# Properties predicted by machine learning for possibly hypothetical materials (not simulated directly)

palladium(111) deposited on anti-CdI2-structured tantalum hemicarbide (0001) | ML-r2SCAN+rVV10 (remark: this method failed a lab check) | work of separation W_sep: 5.62 J/m^2
palladium(111) deposited on orthorhombic perovskite-structured calcium titanate (100) | ML-r2SCAN+rVV10 (remark: this method failed a lab check) | work of separation W_sep: 1.09 J/m^2
rhenium(0001) deposited on MnP-structured palladium monosilicide (011) | ML-r2SCAN+rVV10 (remark: this method failed a lab check) | work of separation W_sep: 3.60 J/m^2
AgMg(110) deposited on V-terminated aluminium diboride-structured vanadium diboride (0001) | ML-r2SCAN+rVV10 (remark: this method failed a lab check) | work of separation W_sep: 3.15 J/m^2
nickel(111) deposited on β-NaFeO2-structured lithium gallate (010) | ML-r2SCAN+rVV10 (remark: this method failed a lab check) | work of separation W_sep: 1.58 J/m^2
magnesium(0001) deposited on B-terminated aluminium diboride-structured magnesium diboride (0001) | ML-r2SCAN+rVV10 (remark: this method failed a lab check) | work of separation W_sep: 3.86 J/m^2
strontium(111) deposited on spinel-structured zinc aluminate (001) | ML-r2SCAN+rVV10 (remark: this method failed a lab check) | work of separation W_sep: 1.17 J/m^2
lanthanum(111) deposited on antifluorite-structured sodium oxide (111) | ML-r2SCAN+rVV10 (remark: this method failed a lab check) | work of separation W_sep: 0.75 J/m^2
Rh(111) on CdF2(111) (fluorite structure) | ML-r2SCAN+rVV10 (remark: this method failed a lab check) | work of separation W_sep: 0.91 J/m^2
Os(0001) on OsO2(110) (rutile structure) | ML-r2SCAN+rVV10 (remark: this method failed a lab check) | work of separation W_sep: 2.56 J/m^2
chromium(110) deposited on C40-structured niobium disilicide (112̄1) | ML-r2SCAN+rVV10 (remark: this method failed a lab check) | work of separation W_sep: 4.02 J/m^2
NiAl(110) on PdCoO2(01−11) (delafossite structure) | ML-r2SCAN+rVV10 (remark: this method failed a lab check) | work of separation W_sep: 2.60 J/m^2